Machine-learning estimates for materials that may not exist (not calculations)

Calculations on C13H12HgN8 [P-1, triclinic] with ML-r2SCAN meta-GGA yield a static dielectric constant of 4.2. With ML-r2SCANh, we obtain for orthorhombic zinc tantalate a static dielectric constant of 36. Calculations on ordered Mg0.2Zn0.8O [Cmc21, orthorhombic] with ML-r2SCAN meta-GGA yield a static dielectric constant of 8. With ML-r2SCAN+U, with HSE06's ε∞, we obtain for Co3O12SrTi4 [R3, rhombohedral] a static dielectric constant of 68.